Predictions of a model fitted to DFT (not calculations):

At the ML-r2SCAN meta-GGA level, LiGe2P3 (Cmc21, #36) shows a universal anisotropy index of 0.29.
According to ML-r2SCAN meta-GGA, TiNi5 (F-43m, #216) has a universal anisotropy index of 0.071.
At the ML-r2SCAN meta-GGA level, InTa4Ca5 (P4/mmm) shows a universal anisotropy index of 0.93.
At the ML-r2SCAN meta-GGA level, Ca5Ir2Pt3Rh20 (R-3m, #166) shows a universal anisotropy index of 0.219.
According to ML-r2SCAN meta-GGA, AgSbMoO6 (P-31c) has a universal anisotropy index of 3.8.
At the ML-r2SCAN meta-GGA level, Ca6La2Ti8AlGa3 (I4/mmm, #139) shows a universal anisotropy index of 0.90.
According to ML-r2SCAN meta-GGA, TiCo2Ni (P4/mmm, #123) has a universal anisotropy index of 1.25.
According to ML-r2SCAN meta-GGA, LaAgPt2Ga (I-4m2, #119) has a universal anisotropy index of 1.04.
According to ML-r2SCAN meta-GGA, ZrBeBRu3 (R-3m, #166) has a universal anisotropy index of 0.41.
According to ML-r2SCAN meta-GGA, Cu6Hg3Bi4S12 (R3, #146) has a universal anisotropy index of 0.49.
According to ML-r2SCAN meta-GGA, Zn6RhAg (P-31c, #163) has a universal anisotropy index of 1.93.
At the ML-r²SCAN+rVV10 level, C20H22Cr2Cl2O8 (P-1, #2) shows a universal anisotropy index of 2.05.
At the ML-r2SCAN meta-GGA level, Ca3Cu2B2F14 (I4/mmm, #139) shows a universal anisotropy index of 1.41.
According to ML-r²SCAN+rVV10, ScInTe3 (Pnma, #62) has a universal anisotropy index of 0.90.
At the ML-r2SCAN meta-GGA level, MgPdZn2 (I4/mmm) shows a universal anisotropy index of 2.63.
According to ML-r²SCAN+rVV10, Ca8H6N3NaO2 (C2/c, #15) has a universal anisotropy index of 0.246.